Estimates from a network trained on simulations for known or invented materials (not first-principles results):

With ML-r2SCAN, we obtain for NaEuPS4 (space group P21/m) an n-type DOS effective mass of 0.9 m_0.